These calculated values have been blurred a little, so none is exact

Q: What does approximate hybrid DFT (HSE06) give for Zn on Al's site next to a vacancy of Al in wurtzite AlN (P63mc) (remark: Zn_Al–v_Al can rearrange into a lower defect)?
A: The (0/−1) CTL above the VBM is 1.16 eV.

Task: estimate the approximate hybrid DFT (HSE06) result for a substitutional germanium impurity at the zirconium site (Ge(Zr)) in monoclinic ZrO2 (P2_1/c, #14).
Answer: (0/−2) CTL above the VBM 3.69 eV